| Crystal | Space group | Case | Theory | Surface energy σ [J/m^2] |
|---|---|---|---|---|
| Cu$_{6}$CaGe$_{2}$ | C2/m | (110)-oriented surface | ML-r2SCAN+rVV10 | 1.37 |